Surrogate-model predictions

ML-estimated HSE06 gives a pair made of a Mg-for-Ga substitution and N at an interstitial site (Mg(Ga)–N(i)) in β-gallium oxide [No. 12] an E_bind for Fermi level at the conduction band minimum (positive = bound) of -0.22 eV. ML-HSE06 gives a pair made of a Na-for-Ca substitution and a Te-for-F substitution (Na(Ca)–Te(F)) in fluorite calcium fluoride (remark: shallow levels aren't counted) a donor ionization energy (1+/0) of 6.56 eV. estimated HSE06 predicts that Se migration by the interstitial mechanism in HfO2 [Pca21] (polar orthorhombic, charge 0) has a migration barrier of 1.07 eV. ML-estimated HSE06 predicts that a pair made of a Ca-for-Ga substitution and a Si-for-P substitution (Ca(Ga)–Si(P)) in zinc-blende gallium phosphide [No. 216] has an E_bind for Ca(Ga)[1-] + Si(P)[1-] + 2 h⁺ -> (Ca(Ga)-Si(P))[0] (positive = bound) of 0.17 eV. ML-HSE06 predicts that a pair made of a Ca-for-Ga substitution and a Ti-for-Ga substitution (Ca(Ga)–Ti(Ga)) in wurtzite gallium nitride [No. 186] has an E_bind for Ca(Ga)[0] + Ti(Ga)[1+] -> (Ca(Ga)-Ti(Ga))[1+] (positive = bound) of 0.37 eV. surrogate HSE06 predicts that a pair made of a S-for-Si substitution and Cu at an interstitial site (S(Si)–Cu(i)) in zinc-blende Si0.5Ge0.5 (ordered mixed crystal) has an E_bind for neutral defects (positive = bound) of 0.94 eV. surrogate HSE06 predicts that a pair made of an Y-for-Zr substitution and Be at an interstitial site (Y(Zr)–Be(i)) in baddeleyite (zirconia) (remark: shallow levels aren't counted) has a (1+/1-) level relative to the valence band maximum of 4.48 eV. ML-predicted HSE06 predicts that N on C's site next to interstitial Fe in 4H-SiC [P63mc] has an E_bind for N(C)[1+] + Fe(i)[1+] -> (N(C)-Fe(i))[2+] (positive = bound) of -0.51 eV.